Predictions of a model fitted to DFT for possibly hypothetical materials.

When Ca2AlGe (space group R-3m) is calculated with ML-DFT (r2SCAN) (remark: probably metallic, and in good metals electrons carry most of the heat), the κ_min is 0.72 W/(m·K).
When the manganese gold silicide MnAu7Si2 (space group I4/mmm, #139) is calculated with ML-DFT (r2SCAN), the bandgap calculated with spin–orbit coupling (SOC) is 0.0 eV.
When the copper antimonide CuSb3 (space group Cmmm, #65) is calculated with ML-r2SCAN+rVV10, the ρλ product along the least favorable axis is 10 ×10⁻¹⁶ Ω m².
When the neutral S vacancy in lutetium barium sulfide Lu2BaS4 (space group I4/m, #87) is calculated with ML-r2SCAN+rVV10, the total magnetic moment change ΔM upon vacancy formation is 0.01 Bohr magnetons.